Machine-learning estimates, not calculations

| Formula | Functional | Remark | Work of separation [J/m^2] |
|---|---|---|---|
| germanium(111) (Fd-3m) covered by potassium aurate (011) (Pmmm) | ML-r2SCAN+rVV10 | - | 1.4 |
| cadmium chloride (0001) (R-3m) covered by Ti5Se4(100) (I4/m) | ML-r2SCAN+rVV10 | this method failed a lab check: work of separation | 0.2 |
| Fm-3m Pt(111) on C2/c LuNbO4(010) | ML-r2SCAN+rVV10 | this method failed a lab check: work of separation | 0.8 |
| AlInAs2(112) (P-4m2) [zincblende (110)] covered by rubidium germanium iodide (110) (Pm-3m) | ML-r2SCAN+rVV10 | - | 0.3 |